Formula & Functional & Remark & Work of separation [J/m²] \\
\hline
bilayer LaOI & ML-r2SCAN+rVV10 & this method failed a lab check & 0.257 \\
2L-Ni3Se4 & ML-r2SCAN+rVV10 & this method failed a lab check & 0.503 \\
2L-CdPb2O2Br2 & ML-r2SCAN+rVV10 & this method failed a lab check & 0.312 \\
2L-Hg3AsSe4I & ML-r2SCAN+rVV10 & this method failed a lab check & 0.314 \\
2L-MoO2F2 & ML-r2SCAN+rVV10 & this method failed a lab check & 0.297 \\
2L-YCl3 & ML-r2SCAN+rVV10 & this method failed a lab check & 0.149 \\
2L-HfCl2 & ML-r2SCAN+rVV10 & this method failed a lab check & 0.256 \\
2L-Ta3SiBr7 & ML-r2SCAN+rVV10 & this method failed a lab check & 0.243 \\